Learned estimates of DFT results for real and hypothetical materials (not first-principles results).

According to ML-r²SCAN, Hf8Ga4CoPd9 (space group P4/mmm) has an elastic stiffness constant C$_{33}$ of 211 GPa. According to ML-r²SCAN, Ce4As3PS16 (space group Cmcm) has an elastic stiffness constant C$_{33}$ of 59 GPa.